Estimates for ideal, clean interfaces

When Im-3m Fe(110) on Pm-3m RuAl(110) is calculated with ML-r2SCAN+rVV10, the work of separation is 4.31 J/m².

We ran ML-r2SCAN+rVV10 on Pm-3m Ba3SnO(110) on P4/mmm CoPt(001) and found that its work of separation is 1.92 J/m².